# Predictions of a model fitted to DFT

With ML-r2SCAN, we obtain for LiBi3Se5 [C2/m] a high-frequency dielectric constant ε∞ of 14.4.

Calculations on LuSnSbO6 [P312] with ML-r2SCAN yield an ε∞ (r2SCAN) of 3.78.

With ML-HSE06, we obtain for Bi2MnTiO6 [R3] a high-frequency dielectric constant ε∞ of 5.66.

Calculations on SnAl12O19 [P63/mmc] with ML-HSE06 yield a high-frequency dielectric constant ε∞ of 3.24.

Calculations on SrZn2F6 [P-31m] with ML-HSE06 yield a high-frequency dielectric constant ε∞ of 2.09.

With ML-r2SCAN, we obtain for TlGaO2 [R32] an ε∞ (r2SCAN) of 4.98.

With ML-r2SCAN, we obtain for YCuSnS3 [Cmcm] an ε∞ (r2SCAN) of 9.0.

With ML-HSE06, we obtain for CaTlTaO5 [C2/c] a high-frequency dielectric constant ε∞ of 4.11.

Calculations on K4Cd2HgAsP3 [P-3] with ML-r2SCAN yield an ε∞ (r2SCAN) of 7.62.

With ML-r2SCAN and PBEsol+U, we obtain for NpMn2Al4P4S20 [P2_1] a high-frequency dielectric constant ε∞ of 5.71.

With ML-HSE06, we obtain for Ca2ScRhO5 [Ima2] a high-frequency dielectric constant ε∞ of 4.53.

With ML-r2SCAN, we obtain for Ag2ZnSiSe4 [I-42m] an ε∞ (r2SCAN) of 7.17.

With ML-r2SCAN, we obtain for Ag2GaBO4 [I-4] a high-frequency dielectric constant ε∞ of 4.56.

Calculations on Ni2PtO4 [Cc] with ML-HSE06, on the structure from r2SCAN yield a high-frequency dielectric constant ε∞ of 6.02.

Calculations on scandium(III) sulfide (Sc2S3) [R-3] with ML-r2SCAN and r2SCAN+rVV10 yield a high-frequency dielectric constant ε∞ of 6.96.

With ML-HSEsol, we obtain for KAgZrS3 [P-1] a high-frequency dielectric constant ε∞ of 5.83.

With ML-HSE06, we obtain for SrHfIrO5 [C2/c] a high-frequency dielectric constant ε∞ of 5.95.

Calculations on WSb2O6 [P21/c] with ML-r2SCAN yield an ε∞ (r2SCAN) of 5.26.

With ML-r2SCANh, we obtain for NbV3In4O16 [P-1] a high-frequency dielectric constant ε∞ of 4.22.

With ML-HSE06, we obtain for Ag3TeSe3Cl [R3m] a high-frequency dielectric constant ε∞ of 6.28.

Calculations on Co2Ge3Se3 [R-3] with ML-HSE06 yield a high-frequency dielectric constant ε∞ of 15.4.

With ML-r2SCAN, we obtain for GaFeTeO6 [P42nm] a high-frequency dielectric constant ε∞ of 4.94.

With ML-r2SCAN, we obtain for LiAlH4 [Pnma] a high-frequency dielectric constant ε∞ of 2.97.

With ML-r2SCAN, we obtain for BaSbF5 [Pbcm] a high-frequency dielectric constant ε∞ of 2.52.

With ML-r2SCAN, we obtain for BaHgH4 [P21/c] an ε∞ (r2SCAN) of 4.63.

With ML-HSE06, we obtain for Ba4BeAl2C8 [P-1] a high-frequency dielectric constant ε∞ of 7.78.

Calculations on Rb4Hg2Pb2Cl3F9 [C2] with ML-HSE06 yield a high-frequency dielectric constant ε∞ of 2.76.

Calculations on BaAu2SnSe4 [Cc] with ML-r2SCAN yield an ε∞ (r2SCAN) of 7.27.

Calculations on HgMg2S3 [Cc] with ML-r2SCAN yield an ε∞ (r2SCAN) of 4.89.

Calculations on BaNi2HgO4 [P-3m1] with ML-HSEsol yield a high-frequency dielectric constant ε∞ of 4.67.

Calculations on Na2P2H4SeO6 [C2/m] with ML-HSE06 yield a high-frequency dielectric constant ε∞ of 2.45.

Calculations on SiBO3 [R3] with ML-r2SCAN yield a high-frequency dielectric constant ε∞ of 2.46.